Estimates only: a machine-learned model predicted what each named method would give, and no value below is a calculation or measurement. Some random noise has been added.

With ML-estimated HSE06, the binding energy (energy released when two neutral defects form a neutral pair) for the 1NN complex of O on the Si sublattice with an extra Zn atom between lattice sites in SiGe, ordered as zinc blende (the real alloy is random) is about 2.9 eV.
In ML-estimated HSE06, the sequential binding energy (energy with which the preformed neutral cluster holds one further neutral interstitial) associated with the complex formed when the Mn_i defect joins the TeV cluster in germanium is 3.2 eV.
The ML-estimated HSE06 functional places the neutral binding energy (referenced to the two isolated neutral defects, positive if pairing is favoured) for a single Na atom replacing Si adjacent to N occupying one Ge site in SiGe, ordered as zinc blende (the real alloy is random) at 2.8 eV.
Q: What is the ML-estimated HSE06 neutral-interstitial binding energy for one vanadium atom in an interstitial position added to a complex of one vacancy and four As on adjoining lattice sites in Si (Fd-3m)? A: 1.69 eV.
With the ML-estimated HSE06 functional, the binding energy (neutral pair relative to its separate neutral parts, positive if bound) for a pair of adjacent defects in SiGe, ordered as zinc blende (the real alloy is random) comprising the Be_Si substitutional defect and In substituting for Ge works out to about 0.6 eV.
For the defect-defect binding energy of an extra Zr atom between lattice sites with an extra Au atom between lattice sites as its nearest neighbour in silicon (remark: all defects neutral), ML-estimated HSE06 yields 1.2 eV.
As for P at a site normally held by Si adjacent to Cr on the Ge sublattice in SiGe, ordered as zinc blende (the real alloy is random), the pair stabilization energy (energy saved by combining two neutral defects into a neutral complex) with ML-estimated HSE06 comes out at 1.9 eV.
For a system consisting of a complex of one Li atom in place of a host Ge atom and the Mg-on-Ge substitution at nearest-neighbour separation in SiGe, ordered as zinc blende (the real alloy is random), the ML-estimated HSE06 binding energy (cost of moving the two defects far apart, all species neutral) is 2.83 eV.
In this work, the binding energy (separated minus paired, all defects neutral) for a single Sn atom replacing Si paired with one Al atom in place of a host Ge atom at nearest-neighbour distance in SiGe, ordered as zinc blende (the real alloy is random) at the ML-estimated HSE06 level is 0.31 eV.
For reference, the ML-estimated HSE06 overall cluster binding energy (all species neutral, positive when more stable than the fully separated parts) for a vacancy with two C and one As on neighbouring lattice sites in silicon is about 2.9 eV.
The ML-estimated HSE06 functional places the binding energy (energy released when two neutral defects form a neutral pair) for the Fe_i defect in the first coordination shell of the Sc_i defect in SiGe, ordered as zinc blende (the real alloy is random) at 1.69 eV.
Q: What is the ML-estimated HSE06 binding energy (neutral pair relative to its separate neutral parts, positive if bound) for Ta on the Ge sublattice next to the P-on-Ge substitution in SiGe, ordered as zinc blende (the real alloy is random)? A: about 0.4 eV.
Modelling one Na atom in place of a host Ge atom in the first coordination shell of the Au interstitial in SiGe, ordered as zinc blende (the real alloy is random) with ML-estimated HSE06, one finds that the pair binding energy (energy of the isolated neutral defects minus that of the neutral pair) is 3.70 eV.
For the Cr_i defect trapped by a cluster of two In substituted next to a vacancy in germanium, the trap binding energy (last interstitial only, all species neutral, positive if trapped) at the ML-estimated HSE06 level of theory is 1.77 eV.
The ML-estimated HSE06 data give the sequential binding energy (energy with which the preformed neutral cluster holds one further neutral interstitial) for Si (Fd-3m) containing an interstitial S atom attached to a cluster of two C substituted next to a vacancy as about 4.9 eV.
The short answer is that the ML-estimated HSE06 binding energy of the added interstitial for an extra Sc atom between lattice sites attached to a vacant site bordered by four Zn in substitutional positions in silicon (remark: all defects neutral) is about 2.60 eV.
The short answer is that the ML-estimated HSE06 defect binding energy (pair and separate parts all uncharged, positive means bound) for the nearest-neighbour pair of Fe on the Si sublattice and interstitial Pt in SiGe (F-43m) is about 1.22 eV.
